Li5Cu2H10Ir (Cmcm) (at 300 K) was studied in ML-r2SCAN, where its median lifetime of heat-carrying phonons equals 5.3 ps.

Within ML-r2SCAN+rVV10, monoclinic Bi2TeS6 (C2/m) (for T = 300 K) is found to have a median lifetime of heat-carrying phonons of 10.8 ps.

Within ML-r2SCAN, Ag2ZnSiTeSe3 (P64) (at 300 K) is found to have a median lifetime of heat-carrying phonons of 5.3 ps.

YN (Fm-3m) (at 300 K) was studied in ML-r2SCAN, where its median lifetime of heat-carrying phonons equals 9.2 ps.

Within ML-r2SCAN, AgAlTe2 (I4/mcm) (at 300 K) is found to have a median lifetime of heat-carrying phonons of 6.5 ps.

tetragonal CrAg2O4 (I4_1/a) (for T = 300 K) was studied in ML-r2SCAN, where its median lifetime of heat-carrying phonons equals 2.45 ps.

Within ML-r2SCAN, orthorhombic KNaReH9 (Pnma) (for T = 300 K) is found to have a median lifetime of heat-carrying phonons of 8.5 ps.

Within ML-r2SCAN, rhombohedral Li5NBr2 (R-3m) (for T = 300 K) is found to have a median lifetime of heat-carrying phonons of 3.72 ps.

Ca7La3As3W6O38 (Cc) (at 300 K) was studied in ML-r2SCAN, where its median lifetime of heat-carrying phonons equals 6.8 ps.

Within ML-r2SCAN, monoclinic BaGd2CuO5 (Cm) (for T = 300 K) is found to have a median lifetime of heat-carrying phonons of 8.5 ps.

Within ML-r2SCAN+rVV10, triclinic CsTmSbMoO7 (P-1) (for T = 300 K) is found to have a median lifetime of heat-carrying phonons of 5.7 ps.

monoclinic K2UO2Br4 (P2_1/c) (for T = 300 K) was studied in ML-r2SCAN+rVV10, where its median lifetime of heat-carrying phonons equals 3.72 ps.

Within ML-r2SCAN+rVV10, monoclinic BaSi3S6 (P2_1/m) (for T = 300 K) is found to have a median lifetime of heat-carrying phonons of 9.2 ps.

Within ML-r2SCAN, triclinic CeSi3O8 (P1) (for T = 300 K) is found to have a median lifetime of heat-carrying phonons of 3.73 ps.

orthorhombic InAsSe (Pnma) (for T = 300 K) was studied in ML-r2SCAN+rVV10, where its median lifetime of heat-carrying phonons equals 25.7 ps.

Within ML-r2SCAN+rVV10, orthorhombic PdSe2 (Pbca) (for T = 300 K) is found to have a median lifetime of heat-carrying phonons of 21.5 ps.

triclinic Ca10Mg4Sn3Te5S12 (P-1) (for T = 300 K) was studied in ML-r2SCAN+rVV10, where its median lifetime of heat-carrying phonons equals 9.1 ps.

tetragonal MgIn2SnAs4 (I-42m) (for T = 300 K) was studied in ML-r2SCAN+rVV10, where its median lifetime of heat-carrying phonons equals 116 ps.

trigonal Bi2CF2 (P-3m1) (for T = 300 K) was studied in ML-r2SCAN, where its median lifetime of heat-carrying phonons equals 4.3 ps.

Within ML-r2SCAN+rVV10, Rb3Lu2Br9 (R-3c) (at 300 K) is found to have a median lifetime of heat-carrying phonons of 2.93 ps.

Within ML-r2SCAN+U, monoclinic Mn2ZnSi4Pd2O15 (Cm) (for T = 300 K) is found to have a median lifetime of heat-carrying phonons of 7.7 ps.

monoclinic Sr2(SO4)Cl2 (C2/c) (for T = 300 K) was studied in ML-r2SCAN, where its median lifetime of heat-carrying phonons equals 2.73 ps.

Within ML-r2SCAN, orthorhombic Mg3Cd2Cu2GeSe2S6 (Cmcm) (for T = 300 K) is found to have a median lifetime of heat-carrying phonons of 21.5 ps.

Within ML-r2SCAN, monoclinic Ca2Ag3TaO6 (C2/m) (for T = 300 K) is found to have a median lifetime of heat-carrying phonons of 14.8 ps.